## Hg2PdBa3 (C2/c, #15)
ML-r²SCAN results
ΔEf: -0.5 eV/atom

## CuSn2Mo6O20 (P21/c)
ML-HSE06 with spin-orbit coupling results
predicted band-gap energy: 1.0 eV

## AgBiS2 (I41/amd), (112) surface
ML-r²SCAN results
VBM depth below vacuum: 4.8 eV

## 4H SiC(11-20)/cubic C(100) junction
ML-r²SCAN+rVV10 results
remark: this method failed a lab check
interfacial work of separation: 5.3 J/m²

## HfY2N2S2 (I41/acd, #142)
ML-r²SCAN results
shear modulus G: 67 GPa

## Cu2Ga7La7Sr14Se36 (C2/m, #12)
ML-r²SCAN+rVV10 results
shear modulus G: 23 GPa

## Sn4As (R-3m), Sn migration by the interstitial mechanism, path: the easiest
ML-r²SCAN on a learned potential's paths results
migration barrier: 0.2 eV

## Ba0.5Sr0.5Zr0.5Hf0.5O3/KTaO3 on BaSn0.5Ti0.5O3(001)
an ML model of a dielectric-dependent hybrid+SOC results
remark: this method failed a lab check
CBM of KTaO3 relative to Ba0.5Sr0.5Zr0.5Hf0.5O3: -1.8 eV

## Au14GaZn15Ti7S14 (P2, #3), (001) facet
ML-r²SCAN results
work function: 4.7 eV

## amorphous TiO2-Ta2O5-WO3-La2O3 (molar ratio 45.9:20.4:26.8:7)
ML-r²SCAN with HSE06's shift results
remark: a learned potential made the glass; this method failed a lab check
predicted Tauc gap: 4.2 eV

## amorphous Mg52P24Ta24 oxide
ML-r²SCAN with HSE06's shift results
remark: a learned potential made the glass; this method failed a lab check
predicted Tauc gap: 5.3 eV

## VCr5Ta4 (P4/mmm, #123)
ML-r²SCAN results
predicted band-gap energy: 0.0 eV

## Au2Ba4S7 (C2, #5)
ML-r²SCAN+U results
predicted band-gap energy: 1.4 eV

## NaTaO3(001)/Cd(0001) interface
ML-r²SCAN+rVV10 with HSE06 band edges results
n-type barrier height: 0.1 eV

## MnNa2N2 (P-3m1, #164), (0001) facet
ML-r²SCAN results
VBM depth below vacuum: 2.6 eV

## RuRh9Pt2 (P4/mmm)
ML-r²SCAN results
predicted band-gap energy: 0.0 eV

## Sn7Ag2Cu2S16 (C2/c, #15), at a temperature of 300 K
ML-r²SCAN+rVV10 results
isotopically pure lattice thermal conductivity: 1.6 W m⁻¹ K⁻¹

## monolayer PtS2 on Ni(111)
ML-r²SCAN+rVV10 with HSE06 band edges results
remark: this method failed a lab check
n-type barrier height: 1.2 eV

## TaN-terminated Ta2N(−12−11)/Pt(111) interface
ML-r²SCAN+rVV10 results
remark: this method failed a lab check
interfacial work of separation: 5.1 J/m²

## H-terminated diamond(001)/VNi2 interface
ML-r²SCAN results
γ_int: 2.7 J/m²

## Bi3Mn13Ta3H20O14 (P21212, #18)
ML-r²SCAN+rVV10 results
hole mass: 7 m_e

## Y4BBr5 (C2/m, #12)
ML-r²SCAN results
predicted band-gap energy: 0.0 eV

## amorphous ZnO-SnO2-SiO2 (molar ratio 60:27:13)
ML-r²SCAN+rVV10 results
remark: a learned potential made the glass
E-modulus: 102 GPa

## Sr5BaSe2S4 (C2, #5), (111) facet, from the bulk band edges
ML-r²SCAN+rVV10 results
VBM depth below vacuum: 4.8 eV